Estimates for ideal, clean interfaces

compound & method & interfacial work of separation [J m⁻²] \\
\hline
tetragonal NbP(001)/body-centered tetragonal In(101) interface & ML-predicted r²SCAN+rVV10 & 2.85 \\